Estimates, from a fitted model

Per our discussion, FeKRb2C6N6 has an ML-estimated average atomic volume of 18.88 Å³.
In TiOs0.3Ru0.7 [Pm-3m], ML-estimated volume per atom is 14.4 Å³.
Short answer: ML-estimated energy of formation of hexagonal Ni0.93O0.08Te0.92 (P6_3/mmc) is -0.30 eV atom⁻¹.
NaAgW3O10; ML-estimated band gap; 2.85 eV
The ML-estimated band gap associated with Fe2.7Bi2.3S7 is 0.85 eV.
- Hf13Gd4C4: ML-estimated modulus of rigidity ~ 61 gigapascals
# room-temperature ML-estimated highest phonon frequency for PbCu2I6
value = '150 cm⁻¹'
Re: ML-estimated Debye temperature of SnHgCe
It's 149 kelvin.
In contrast, Si6As has an ML-estimated modulus of compression of 77 gigapascals.
The room-temperature ML-estimated volume per atom of Re3V6O6F11 is 11.92 Å^3.
// AgFeTl6S5: ML-estimated energy gap is 1.09 eV
Example 2.3. Rb0.99Cs0.01PO2F2 has an ML-estimated energy gap of 6.83 eV.